Machine-learning estimates, not calculations

| compound | symmetry | system | theory | remark | result |
|---|---|---|---|---|---|
| monoclinic HfO2 | - | interstitial Co next to interstitial N | ML-HSE06 | - | binding energy with pair and constituents neutral 2.46 eV |
| Hf0.5Zr0.5O2 in hafnia's polar orthorhombic form, with Hf and Zr in alternate (001) planes | - | Mg on Hf's site next to P on Zr's site | estimated HSE06 | shallow levels aren't counted | location of ε(-1/-3) above the valence band edge 4.62 eV |
| α-Al2O3 | - | S_O-V_O pair | ML-HSE06 | shallow levels aren't counted | position of the 0/-1 level above the VBM 7.53 eV |
| diamond cubic Si | Fd-3m | complex of Te at a Si site and a Mn_i interstitial | estimated HSE06 | - | binding energy (positive if they attract) (Fermi level at the conduction band's bottom) 0.8 eV |
| hafnon (HfSiO4) | - | Si replacing a Hf atom beside Fe on the Si site | ML-estimated HSE06 | - | binding energy of the complex formed via Fe_Si(-2) + Si_Hf(0) → Fe_Si–Si_Hf(-2) 1.05 eV |
| 4H-SiC | - | Cl_Si + V_Si complex in the -1 charge state | ML-HSE06 | - | activation energy for migration 5.15 eV |
| zinc-blende InP | F-43m | one F atom in place of a host P atom next to the Si_In substitutional defect | surrogate HSE06 | shallow levels aren't counted | ε(0/-1) above the valence band maximum 1.32 eV |
| monoclinic ZrO2 | - | Ba-on-Zr substitution as a nearest neighbour of Hf occupying one Zr site | surrogate HSE06 | - | binding energy (positive if they attract) (between neutral defects) 0.04 eV |